Output of a DFT surrogate for possibly hypothetical materials (not simulated directly):

K2NbO6P [P21/c, No. 14] | ML-r2SCAN meta-GGA | 11 component of the elastic stiffness tensor in Voigt notation: 73 GPa
MnNb4O22S2V2 [P1, No. 1] | ML-r²SCAN+U | 11 component of the elastic stiffness tensor in Voigt notation: 139 GPa